Machine-learning estimates, not calculations

ML-HSE06 hybrid DFT run on HfO2 (Pca21), B on Hf's site next to I on O's site (remark: shallow levels aren't counted) finished: transition level above valence band (0/-2) = 5.13 eV
ML-predicted HSE06 hybrid DFT run on quartz (silicon(IV) oxide) (P3₂21), interstitial C atom paired with a substitutional Mg impurity at the Si site (remark: shallow levels aren't counted) finished: transition level above valence band (-2/-4) = 7.11 eV